Calculated results with some random noise added

Task: estimate the approximate HSE06 hybrid DFT result for Sr on Hf's site next to Sr on Hf's site in monoclinic HfO2 [P21/c] (remark: the host may rearrange around Sr_Hf–Sr_Hf(+1); a lower state of Sr_Hf–Sr_Hf(+1) may be missing; the host may rearrange around Sr_Hf–Sr_Hf(0)).
Answer: (0/+) donor level above the valence band 0.75 eV

Q: What does approximate HSE06 hybrid DFT give for Si on Ga's site next to interstitial H in wurtzite GaN [P63mc]?
A: The E_bind (p-type limit, EF = Ev, energy released on pairing) is -0.54 eV.

Task: estimate the approximate HSE06 hybrid DFT result for Mg on Al's site next to Zr on Al's site in α-Al2O3 [R-3c].
Answer: E_bind (p-type limit, EF = Ev, energy released on pairing) -0.04 eV